Estimates for ideal, clean interfaces

ZrC(100) [Fm-3m]/InI(111) [Cmcm] stack by surrogate r2SCAN+rVV10 (remark: this method failed a lab check: work of separation) → work of separation 0.7 J/m^2
Li(110) [Im-3m]/CoB(001) [Pnma] stack by surrogate r2SCAN+rVV10 → work of separation 2.64 J/m^2
P-3m1 TiSe2(0001) on C2/m MgV2O6(001) by surrogate r2SCAN+rVV10 (remark: this method failed a lab check: work of separation) → work of separation 0.25 J/m^2
Mo3Ge(100) [Pm-3n]/MoP(10-10) [P-6m2] stack by surrogate r2SCAN+rVV10 → work of separation 3.62 J/m^2